Output of a DFT surrogate for materials that may not exist (not calculations):

According to ML-DFT-r2SCAN, a-SiO2/a-HfO2 (oxide layer: 50% Ac + 50% Sn) (remark: a learned potential made the glass; this method failed a lab check; the HfO2 is largely crystalline) has a threshold-voltage change (ΔVTH) of -0.401 V.
At the ML-DFT-r2SCAN level, the (0001) face of Ta7ThN12 (P-31m) shows a vacuum work function of 2.78 eV.
According to ML-DFT-r2SCAN, Ag2ScSr2 (Pmmm) has a Drude plasma energy ħΩ_p of 2.65 eV.
According to ML-DFT-HSE06, the (001) face of AlPdF7 (P21/c) (from the bulk band edges) has an E_vac − E_VBM of 11.43 eV.
At the ML-r2SCAN+U level, the (001) face of MnTl3O3 (P-1) shows an E_vac − E_VBM of 4.28 eV.
At the ML-r2SCAN+rVV10 with HSE06 band edges level, a Pmmn RuB2 (110)/Pm-3m CsBr (110) Schottky contact (remark: this method failed a lab check) shows an Ec − EF at the interface of 2.98 eV.
At the ML-DFT-r2SCAN level, a neutral Fe vacancy in Y2FeGe (P21/m) (Fe-rich) shows an E_form of 0.51 eV.
At the ML-DFT-r2SCAN level, Ta2FeCo3 (R-3m) shows a Drude plasma energy ħΩ_p of 3.24 eV.
According to ML-r2SCAN+rVV10, Fm-3m CaS (100) on P21/c TaON (100) (remark: this method failed a lab check) has a work per unit area to separate the interface into two free surfaces of 0.73 J m-2.
According to ML-DFT-r2SCAN, the (10-17) face of Ru8AlTi3Mg6Ca2 (R-3m) has a γ_surf of 1.29 J m-2.
At the ML-DD-RSH-CAM level, Li on Zn's site in Zn2SnSe4 (I-4) (remark: further charges may be stable) shows an acceptor ionization energy (0/−) of 0.20 eV.
At the ML-r2SCAN+rVV10 with HSE06 band edges level, the point defect Se_i in CrAlGa2Se6 (C2/c) (remark: further charges may be stable) shows a (+/0) defect level above the top of the valence band of 0.43 eV.
At the ML-HSE06+SOC level, InAs0.1875P0.8125/InAs on InAs0.1875P0.8125(001) (remark: this method failed a lab check) shows a conduction band step from InAs0.1875P0.8125 to InAs of -0.39 eV.
At the ML-DFT-r2SCAN level, a dilute N solute in Ta (Im-3m) shows an E_sol relative to the pure solute element of -0.73 eV.
At the ML-DFT-r2SCAN level, the point defect V_Co^0 in Co6HfSi4 (R-3m) (Co-rich) shows an E_form of 0.98 eV.
According to ML-DFT-r2SCAN, largely disordered Pb3Pt on amorphous ZrO2 (remark: a learned potential made the glass) has a rigid work of separation of 0.34 J m-2.
According to ML-DD-RSH-CAM, W on Nb's site in Li3NbO4 (I-43m) (remark: further charges may be stable) has a (+/0) defect level above the top of the valence band of 5.27 eV.
At the ML-r2SCAN+rVV10 level, SnLi2BrCl5 (P-1) shows an effective mass (holes) of 2.75 m_0.
At the ML-DFT-r2SCAN level, the (101) surface of Mg3HfVN5 (P21) shows an E_vac − E_VBM of 4.28 eV.
At the ML-DFT-HSE06 level, the point defect S_Bi in Bi2O5S (Aem2) (remark: further charges may be stable) shows a (+/0) defect level above the top of the valence band of 1.90 eV.
At the ML-r2SCAN with HSE06 band edges level, the point defect Rh_V in VBa2N3 (Cmce) (in the growth that favours it most) (remark: further charges may be stable) shows a defect formation energy at mid-gap of 1.96 eV.
At the ML-DFT-HSE06 level, the point defect Bi_Rb in NiRb5O4 (Pbca) (remark: further charges may be stable) shows a (+/0) defect level above the top of the valence band of 1.60 eV.
At the ML-DFT-r2SCAN level, the Al(Pd) alloy at 900 K shows a GB segregation free energy of -0.36 eV.
At the ML-DFT-r2SCAN level, the S–Nb antisite pair in Nb6S (C2/c) (charge: 0) shows a formation energy of a pair of neighbouring anti-site defects of 2.08 eV.